Surrogate-model predictions

compound & symmetry & system & theory & remark & result \\
\hline
MgO (magnesia) & - & F–Cl defect pair ($\mathrm{F_{O}}$–$\mathrm{Cl_{i}}$) & surrogate HSE06 & - & binding energy (positive if they attract) (Fermi level at the valence band's top) -0.21 eV \\
beta-gallium(III) oxide & - & As–Mg defect pair ($\mathrm{As_{O}}$–$\mathrm{Mg_{Ga}}$) & ML-HSE06 & - & binding energy (positive if they attract) (between neutral defects) 1.94 eV \\
tetragonal STO & I4/mcm & Be–Na defect pair ($\mathrm{Be_{Sr}}$–$\mathrm{Na_{Sr}}$) & estimated HSE06 & shallow levels aren't counted & transition level above valence band (+1/0) 0.42 eV \\
h-BN & P63/mmc & Ga on B's site next to Ga on B's site & estimated HSE06 & - & binding energy (positive if they attract) (between neutral defects) -0.15 eV \\